Estimated by a model fitted to DFT

crystal, functional, remark, interfacial work of separation [J/m^2]
ScPt3(100) deposited on MgAl2C2(0001), surrogate r2SCAN+rVV10, this method failed a lab check: work of separation, 3.19
Sr3Sn2O7(100) deposited on InGaN2(100) [wurtzite (11-20)], surrogate r2SCAN+rVV10, -, 2.15